According to ML-r²SCAN+rVV10, melt-quenched amorphous Se69Si23Te8 (remark: a learned potential made the glass) has a formation energy per atom of -0.2 eV atom⁻¹. According to ML-r²SCAN+rVV10, amorphous Y77La12Sr11 oxide (remark: a learned potential made the glass) has a formation energy per atom of -3.7 eV atom⁻¹. According to ML-r²SCAN+rVV10, amorphous Ge16Te58S26 (remark: a learned potential made the glass) has a formation energy per atom of 0.0 eV atom⁻¹. According to ML-r²SCAN+rVV10, melt-quenched amorphous BaO-SiO2-ZrO2 (32 mol% SiO2 and 19 mol% ZrO2, balance BaO) (remark: a learned potential made the glass) has a formation energy per atom of -3.3 eV atom⁻¹. According to ML-r²SCAN+rVV10, melt-quenched amorphous W36As34Se30 (remark: a learned potential made the glass) has a formation energy per atom of -0.1 eV atom⁻¹. According to ML-r²SCAN+rVV10, amorphous Ti66Si34 oxynitride with 50% N (remark: a learned potential made the glass) has a formation energy per atom of -2.2 eV atom⁻¹. At the ML-r²SCAN+rVV10 level, melt-quenched amorphous Sb50Te30S11As9 (remark: a learned potential made the glass) shows a formation energy per atom of 0.0 eV atom⁻¹. According to ML-r²SCAN+rVV10, melt-quenched amorphous As40Se33Ge27 (remark: a learned potential made the glass) has a formation energy per atom of 0.0 eV atom⁻¹.